Surrogate-model predictions for materials that may not exist (not simulated directly):

* Sc3Ti4WN8 (R-3m): ML-r2SCAN shear modulus G 185 GPa
* As1 Be1 O1 (P21/c, no. 14), In_O: ML-r2SCAN with HSE06 band edges (remark: further charges may be stable) donor level (+/0) above Ev 0.68 eV
* Ho2 O5 S1 Sr3 (P4/mmm, no. 123), T/K = 300: ML-r2SCAN isotopically pure κph 3.08 W/(m·K)
* 1L-α-In2Se3 (octahedral In down) on a PtTe electrode: ML-r2SCAN+rVV10 unrelaxed work of separation W_sep 0.36 J/m²